ML-r2SCAN+rVV10 gives a-Sb<sub>33</sub>Co<sub>18</sub>Te<sub>32</sub>Se<sub>17</sub> (remark: a learned potential made the glass) a mass density ρ<sub>m</sub> of 5.86 g/cc.
ML-r2SCAN+rVV10 predicts that amorphous Zn51Ge49 oxide (remark: a learned potential made the glass) has a mass density ρ<sub>m</sub> of 4.89 g/cc.
ML-r2SCAN predicts that Co<sub>55</sub>B<sub>23</sub>Zr<sub>20</sub>Ta<sub>2</sub> metallic glass (remark: a learned potential made the glass) has a mass density ρ<sub>m</sub> of 7.99 g/cc.
ML-r2SCAN+rVV10 predicts that amorphous In47Hf34Zn19 oxide (remark: a learned potential made the glass) has a mass density ρ<sub>m</sub> of 7.65 g/cc.
ML-r2SCAN+rVV10 gives amorphous 27.4Ta<sub>2</sub>O<sub>5</sub>–37TeO<sub>2</sub>–26TiO<sub>2</sub>–9.6Bi<sub>2</sub>O<sub>3</sub> (mol%) (remark: a learned potential made the glass) a mass density ρ<sub>m</sub> of 6.60 g/cc.
ML-r2SCAN+rVV10 gives amorphous La57Ti43 oxynitride with 33% N (remark: a learned potential made the glass) a mass density ρ<sub>m</sub> of 5.49 g/cc.
ML-r2SCAN+rVV10 predicts that amorphous 59Al<sub>2</sub>O<sub>3</sub>–41Bi<sub>2</sub>O<sub>3</sub> (mol%) (remark: a learned potential made the glass) has a mass density ρ<sub>m</sub> of 6.01 g/cc.
ML-r2SCAN+rVV10 gives amorphous 84.1HfO<sub>2</sub>–13.6Ga<sub>2</sub>O<sub>3</sub>–2.3BaO (mol%) (remark: a learned potential made the glass) a mass density ρ<sub>m</sub> of 8.47 g/cc.